Surrogate-model predictions

Crystal  Space group  Case  Functional  Result
InGaZnO4  P2/m  Sc-on-In substitution directly beside the B_In substitutional defect, an ordered alloy  estimated HSE06  binding energy of the pair in charge state +1 0.22 eV
zincite (ZnO)  -  F atom occupying an O site paired with Sb on the Zn site  estimated HSE06  complex binding energy with E_F at mid-gap -0.97 eV
wurtzite GaN  -  Zr_Ga-Zr_Ga complex  ML-estimated HSE06  binding energy of the +2 complex -0.39 eV
MgO  Fm-3m  P on Mg's site next to interstitial Mn  estimated HSE06  complex binding energy, P_Mg(+1) + Mn_i(0) → P_Mg–Mn_i(+1) 1.83 eV
diamond  -  Au substituting for C and N on the C sublattice side by side  ML-estimated HSE06  binding energy associated with Au_C(-1) + N_C(+1) → Au_C–N_C(0) 3.79 eV
β-Ga2O3  C2/m  indium atom occupying a gallium site paired with a Zn_Ga substitution  surrogate HSE06  energy gain upon In_Ga(0) + Zn_Ga(0) → In_Ga–Zn_Ga(0) 0.03 eV
o-HfO2  Pca21  Sc on Hf's site next to W on Hf's site  ML-predicted HSE06  binding energy (positive if they attract) (Sc_Hf(-1) + W_Hf(-3) → Sc_Hf–W_Hf(-4)) -0.29 eV
bixbyite Y2O3  -  Mg_Y-Zn_Y pair  surrogate HSE06  binding energy (positive if they attract) (Mg_Y(0) + Zn_Y(+1) → Mg_Y–Zn_Y(+1)) 1 eV
fluorite CaF2  -  extra, interstitial fluorine atom beside an extra, interstitial cobalt atom  estimated HSE06  binding energy (positive if they attract) (Co_i(+2) + F_i(-1) → Co_i–F_i(+1)) 1.27 eV
zinc-blende GaP  -  complex of an In_Ga substitution and sulfur in place of one phosphorus atom  estimated HSE06  binding energy when E_F lies at the valence band's top 0.1 eV
HfZrO4  Pc  W substituting for Hf next to the V_Zr defect, an ordered alloy  ML-estimated HSE06  binding energy of the pair in charge state -7 -1.18 eV
2H-WSe2  P63/mmc  nearest-neighbour configuration of O occupying one Se site and one S atom in place of a host Se atom  ML-estimated HSE06  binding energy of the neutral pair 0.03 eV